Surrogate-model predictions

* rhombohedral perovskite lanthanum aluminium oxide, Al-site Y adjacent to Al-site Ta: ML-HSE06 complex binding energy for Ta_Al• + Y_Al× → (Ta_Al–Y_Al)• (positive means attraction) 0.15 eV
* aluminium nitride, Al-site Li adjacent to N-site As: surrogate HSE06 complex binding energy for As_N• + Li_Al× → (As_N–Li_Al)• (positive means attraction) 3.62 eV
* hafnium(IV) oxide [Pca2₁, orthorhombic], Hf-site W adjacent to O-site As: surrogate HSE06 complex binding energy for As_O′ + W_Hf′′′′ → (As_O–W_Hf)′′′′′ (positive means attraction) 0.31 eV
* 4H-carborundum [P6₃mc, hexagonal], interstitial N adjacent to Si-site Sb: estimated HSE06 complex binding energy for E_F = E_v + E_g/2 (positive means attraction) 0.01 eV
* rutile TiO2 [P42/mnm], Fe on Ti's site next to N on O's site: ML-estimated HSE06 complex binding energy for Fe_Ti′ + N_O•••• → (Fe_Ti–N_O)••• (positive means attraction) 0.63 eV
* gallium mononitride, Ga-site Hf adjacent to Ga-site Ge: ML-HSE06 complex binding energy for Ge_Ga• + Hf_Ga• + 2 e⁻ → (Ge_Ga–Hf_Ga)× (positive means attraction) -0.43 eV
* disilicon dinitride oxide [Cmc2₁, orthorhombic], interstitial Be adjacent to a Si monovacancy: surrogate HSE06 complex binding energy for V_Si′ + Beᵢ•• → (V_Si–Beᵢ)• (positive means attraction) 4.46 eV
* ZrSiO4 [I41/amd], interstitial Co next to interstitial Ni: estimated HSE06 complex binding energy for Coᵢ••• + Niᵢ•• → (Coᵢ–Niᵢ)••••• (positive means attraction) -1.67 eV
* ordered Hf₀.₅Zr₀.₅O₂ [Pc, monoclinic], Zr monovacancy adjacent to Hf-site Lu, an ordered alloy: ML-estimated HSE06 complex binding energy for Lu_Hf′ + V_Zr′ → (Lu_Hf–V_Zr)′′ (positive means attraction) 0.13 eV
* gallium(III) antimonide, Ga-site Si adjacent to Ga-site Ba: ML-predicted HSE06 complex binding energy for Ba_Ga′ + Si_Ga• → (Ba_Ga–Si_Ga)× (positive means attraction) 0.38 eV
* monoclinic zirconium(IV) oxide [P2₁/c, monoclinic], O monovacancy adjacent to Zr-site Zn: ML-predicted HSE06 complex binding energy for neutral defects (positive means attraction) 7.09 eV
* 2H-MoS2 [P63/mmc], La on Mo's site next to interstitial N: ML-predicted HSE06 complex binding energy for E_F = E_v + E_g/2 (positive means attraction) 0.85 eV
* zinc-blende CdTe [F-43m], N on Te's site next to a vacancy of Te: ML-predicted HSE06 complex binding energy for N_Te′ + V_Te× → (N_Te–V_Te)′ (positive means attraction) 0.28 eV
* zinc-blende GaAs [F-43m], Sc on Ga's site next to interstitial O: ML-HSE06 complex binding energy for Sc_Ga× + Oᵢ× → (Sc_Ga–Oᵢ)× (positive means attraction) 0.35 eV
* quartz (silicon(IV) oxide) [P3₂21, trigonal], interstitial C adjacent to Si-site Sn: surrogate HSE06 complex binding energy for Sn_Si× + Cᵢ•• → (Sn_Si–Cᵢ)•• (positive means attraction) 0.73 eV
* Cu2O [Pn-3m], Mg on Cu's site next to interstitial C: surrogate HSE06 complex binding energy for Mg_Cu• + Cᵢ′ → (Mg_Cu–Cᵢ)× (positive means attraction) 1.47 eV
* alpha-aluminum(III) oxide [R3̄c, rhombohedral], Al-site W adjacent to O-site N: estimated HSE06 complex binding energy for neutral defects (positive means attraction) 3.69 eV
* indium monophosphide, interstitial Ni adjacent to P-site Ga: ML-predicted HSE06 complex binding energy for Ga_P× + Niᵢ× → (Ga_P–Niᵢ)× (positive means attraction) 0.84 eV
* zinc monoxide, O-site Se adjacent to Zn-site In: surrogate HSE06 complex binding energy for neutral defects (positive means attraction) -0.08 eV
* 2H-WSe2 [P63/mmc], Re on W's site next to Ti on W's site: estimated HSE06 complex binding energy for neutral defects (positive means attraction) 1.35 eV
* diamond cubic Si [Fd-3m], Ga on Si's site next to Pd on Si's site: ML-HSE06 complex binding energy for Ga_Si′ + Pd_Si•• → (Ga_Si–Pd_Si)• (positive means attraction) 1.2 eV
* zinc blende Si₀.₅Ge₀.₅, Si-site P adjacent to Ge-site F, an ordered alloy: estimated HSE06 complex binding energy for F_Ge× + P_Si• → (F_Ge–P_Si)• (positive means attraction) 1.06 eV
* germanium, interstitial F adjacent to Pd on a lattice site: ML-HSE06 complex binding energy for neutral defects (positive means attraction) 0.71 eV
* rutile tin(IV) oxide, Sn-site Mo adjacent to Sn-site Al: ML-HSE06 complex binding energy for Al_Sn′ + Mo_Sn•• → (Al_Sn–Mo_Sn)• (positive means attraction) 1.04 eV